Machine-learning estimates, not calculations

We ran ML-predicted HSE06 on In on Hf's site next to interstitial Cr in monoclinic HfO2 (P21/c) and found that its association energy for In_Hf(-1) + Cr_i(-1) → In_Hf–Cr_i(-2) is 0.07 eV.

We ran ML-predicted HSE06 on interstitial Si next to one Li atom in an interstitial position in silicon and found that its binding energy of the complex formed via Li_i(+1) + Si_i(0) → Li_i–Si_i(+1) is 0.66 eV.